# Surrogate-model predictions for possibly hypothetical materials

formula; space group; functional; remark; result
Cs3V5O14; P31m; ML-GW (G0W0@r²SCAN); -; estimated band gap 4.1 eV
ZrOs gate electrode on HfO2; -; ML-r2SCAN meta-GGA; a learned potential made the glass; unrelaxed work of separation 3.5 J/m²
Zr4MnBi(210) surface; Pnma, orthorhombic; ML-RPBE; -; adsorption energy of N by RPBE -2.5 eV
P6/mmm ThNi2(10-10)/Fm-3m MgO(100); -; ML-r²SCAN+rVV10 with HSE06 band edges; this method failed a lab check; electron barrier 3.2 eV